Ce2LiS4Tl (Cmcm, orthorhombic) / ML-r2SCAN+rVV10 / cohesive energy per atom: 5.0 eV/atom
Hf13Zr4N18 (P21/m) / ML-DFT (r2SCAN) / cohesive energy per atom: 7.4 eV/atom
Ga2La2Zn (P4/mbm, tetragonal) / ML-DFT (r2SCAN) / cohesive energy per atom: 3.6 eV/atom
As4Ga4Gd2RbRe3Ru8 (P4/mmm, tetragonal) / ML-DFT (r2SCAN) / cohesive energy per atom: 5.2 eV/atom
La2Sm3TcNiAg4Ru (P4mm) / ML-DFT (r2SCAN) / cohesive energy per atom: 4.3 eV/atom
Ag2SbSe4Si (Fmm2, orthorhombic) / ML-r2SCAN+rVV10 / cohesive energy per atom: 3.3 eV/atom
Ag2CsNbSe4 (Ama2, orthorhombic) / ML-r2SCAN+rVV10 / cohesive energy per atom: 3.9 eV/atom
AgGe2Ti (P4/mmm, tetragonal) / ML-DFT (r2SCAN) / cohesive energy per atom: 3.9 eV/atom